Estimated by a model fitted to DFT

Within estimated r2SCAN+rVV10, P4/mmm MnPt(110) on P21/c NdSe2(10-2) (remark: this method failed a lab check: work of separation) is found to have a work of separation of 2 J/m².

Within estimated r2SCAN+rVV10, tetragonal CuInS2(110) on top of cubic Mg2Ge(110) is found to have a work of separation of 1 J/m².

Within estimated r2SCAN+rVV10, B1 LiF(100) on top of orthorhombic BiInO3(100) is found to have a work of separation of 0.5 J/m².

Within estimated r2SCAN+rVV10, rhombohedral InF3(01-12) on top of α-Li2O(111) is found to have a work of separation of 0.5 J/m².

Within estimated r2SCAN+rVV10, Fm-3m NiSi2(110) on C2/m Gd3BiO3(20-1) (remark: this method failed a lab check: work of separation) is found to have a work of separation of 1.8 J/m².

face-centered cubic Pd(111) on top of rhombohedral Ga2O3(0001) was studied in estimated r2SCAN+rVV10 (remark: this method failed a lab check: work of separation), where its work of separation equals 1.8 J/m².

face-centered cubic Pb(110) on top of cubic YN(100) was studied in estimated r2SCAN+rVV10 (remark: this method failed a lab check: work of separation), where its work of separation equals 0.8 J/m².

tetragonal SrAu2O4(110) on top of orthorhombic SrCO3(100) was studied in estimated r2SCAN+rVV10, where its work of separation equals 1.2 J/m².

Y(0001) on Na2O(110) (antifluorite structure) was studied in estimated r2SCAN+rVV10 (remark: this method failed a lab check: a work of adhesion's change between two substrates), where its work of separation equals 1.5 J/m².

Within estimated r2SCAN+rVV10, rhombohedral Bi4Se3(0001) on top of tetragonal K2HgO2(001) (remark: this method failed a lab check: work of separation) is found to have a work of separation of 0.3 J/m².

Within estimated r2SCAN+rVV10, trigonal Pr2O2S(0001) on top of trigonal Hf2N2S(01-11) is found to have a work of separation of 1.2 J/m².

orthorhombic LaScO3(100) on top of orthorhombic BaMgF4(010) was studied in estimated r2SCAN+rVV10, where its work of separation equals 1.1 J/m².

tetragonal SnO2(110) on top of cubic CsBr(110) was studied in estimated r2SCAN+rVV10, where its work of separation equals 0.6 J/m².

orthorhombic Cr3C2(001) on top of orthorhombic SrBi2Ta2O9(100) was studied in estimated r2SCAN+rVV10 (remark: this method failed a lab check: work of separation), where its work of separation equals 2.9 J/m².

Within estimated r2SCAN+rVV10, Pmmn RuB2(110) on R3c ZnSnO3(11-20) (remark: this method failed a lab check: work of separation) is found to have a work of separation of 2.4 J/m².

hexagonal NbSi2(10-11) on top of trigonal HfTe2(0001) was studied in estimated r2SCAN+rVV10, where its work of separation equals 0.7 J/m².